# Output of a DFT surrogate for known or invented materials (not simulated directly)

Calculations on Ba3(AlO3)2 (space group Pnnm) with ML-r2SCAN yield an estimated energy band gap of 3.38 eV.

Calculations on aluminum replacing silicon in BaSi6ON8 (space group #44) with ML-r²SCAN with HSE06 band edges (remark: further charges may be stable) yield a (0/−) defect level above the top of the valence band of 0.97 eV.

With ML-RPBE, we obtain for the (311) face of FeSnB (space group #51) an adsorption energy of atomic carbon at the GGA-RPBE level of 2.57 eV.

With ML-r2SCAN, we obtain for a largely disordered IrSr gate electrode on amorphous HfSiO4 (remark: a learned potential made the glass) an unrelaxed W_sep of 2.73 J/m^2.

With ML-r²SCAN with HSE06 band edges, we obtain for titanium replacing silicon in BaHfSi3O9 (space group #188) (remark: further charges may be stable) a (0/−) defect level above the top of the valence band of 5.26 eV.

Calculations on a monoclinic CuAl(001)/cubic AlP(110) stack with ML-r²SCAN+rVV10 (remark: this method failed a lab check) yield a work of separation of 1.58 J/m^2.

With ML-r²SCAN with HSE06 band edges, we obtain for vanadium replacing magnesium in MgBeSn2P4 (space group #82) (growth conditions most conducive to defect formation) (remark: further charges may be stable) a defect formation energy E^f for a mid-gap Fermi level of 1.34 eV.

Calculations on vacancy-mediated indium self-diffusion in In2TeS (space group #160) (ion charge: 1, path: the easiest) with ML-HSE06 on a learned potential's paths yield an activation barrier for hopping of 0.79 eV.

With ML-r2SCAN, we obtain for Cs2EuHgBr4 (space group P4/mbm) an elastic shear modulus of 7.0 GPa.

With ML-r²SCAN+D3, we obtain for As43Te39Se18 glass (remark: a learned potential made the glass) a formation energy per atom of 0.08 eV atom⁻¹.

Calculations on zinc dissolved at low concentration in elemental tin (space group #141) with ML-r2SCAN yield an E_sol relative to the pure solute element of 0.35 eV.

With ML-r2SCAN, we obtain for the (111) surface of Ta11Ca4 (space group P42/mnm) a surface energy per unit area of 1.34 J/m^2.

With ML-r²SCAN+rVV10, we obtain for bilayer BiOI (remark: this method failed a lab check) a work of separation of 0.270 J/m^2.

With ML-HSE06 with spin–orbit coupling, we obtain for In0.125Al0.75Ga0.125N/In0.0625Al0.25Ga0.6875N on In0.125Al0.875N(0001) (remark: this method failed a lab check) a valence band step from In0.0625Al0.25Ga0.6875N to In0.125Al0.75Ga0.125N of -0.31 eV.

Calculations on the (20-23) face of aluminium arsenide (space group #194) with ML-r²SCAN+rVV10 yield a surface energy per unit area of 0.81 J/m^2.

With ML-r²SCAN with HSE06's shift, we obtain for Al0.5Si0.45Y0.05O1.455N0.18 glass (remark: a learned potential made the glass; this method failed a lab check) an estimated Tauc-plot optical bandgap of 5.78 eV.

Calculations on a neutral thallium vacancy in Tl2WO6 (space group #13) (at the Tl-rich extreme) with ML-r2SCAN yield a defect formation enthalpy ΔHf of 5.17 eV.

Calculations on the (011) face of Y3SbO7 (space group #20) (from the bulk band edges) with ML-HSE06 yield an ionization potential of 7.17 eV.

Calculations on Hf2V2C3Se2 (space group #164) with ML-r²SCAN+rVV10 yield a bulk elastic modulus of 95 GPa.

With ML-r2SCAN, we obtain for Ta2Se deposited on BP(110) an interfacial energy γ of 1.10 J/m^2.

Calculations on Au3Cu deposited on Ge(110) with ML-r2SCAN yield an interfacial energy γ of 0.59 J/m^2.

With ML-r2SCAN, we obtain for non-crystalline Co86Zr10B4 (remark: a learned potential made the glass) a formation energy per atom of 0.03 eV atom⁻¹.

Calculations on amorphous Ge8Si68Te24 with ML-r²SCAN with HSE06's shift (remark: a learned potential made the glass; this method failed a lab check) yield an estimated Tauc-plot optical bandgap of 0.95 eV.

Calculations on vacancy-mediated magnesium self-diffusion in Mg2CdTeS2 (space group #36) (ion charge: 2, path: the easiest) with ML-HSE06 on a learned potential's paths yield an activation barrier for hopping of 0.72 eV.

Calculations on the CoSi2(111)/1L-PtS2 contact with ML-r²SCAN+rVV10 with HSE06 band edges (remark: this method failed a lab check) yield an n-type Schottky barrier of 1.02 eV.

Calculations on the Pt(111)/1L-MoTe2 contact with ML-r²SCAN+rVV10 yield an unrelaxed work of adhesion of 1.41 J/m^2.

With an ML model of the study of adsorption in HSE06+D4 (starting from r²SCAN+rVV10's structures), we obtain for the (001) face of CsSi8As3 (space group #11) an adsorption energy of hydrogen from HSE06 with the D4 dispersion correction of 0.65 eV.

With ML-r²SCAN+rVV10 with HSE06 band edges, we obtain for monolayer ZrS3 on Au(100) (remark: this method failed a lab check) an n-type Schottky barrier of 0.17 eV.

Calculations on Ca2MgBi2 (space group Ibam) with ML-HSE06 yield an estimated energy band gap of 0.82 eV.

With an ML model of the study of a defect (r²SCAN, against HSE06's band edges, with one trapped carrier's self-interaction removed), we obtain for iodine replacing sulfur in KYMgHgO2S2 (space group #160) (remark: further charges may be stable) a ΔHf of the defect at EF = E_VBM + Eg/2 in its most favorable growth limit of 1.34 eV.

With ML-r²SCAN with HSE06's shift, we obtain for amorphous Si73Ba27 oxynitride with 38% N (remark: a learned potential made the glass; this method failed a lab check) an estimated Tauc-plot optical bandgap of 4.83 eV.

Calculations on an orthorhombic IrGe(001)/cubic Ge(100) stack, fit 2 with ML-r²SCAN+rVV10 (remark: this method failed a lab check) yield a work of separation of 2.16 J/m^2.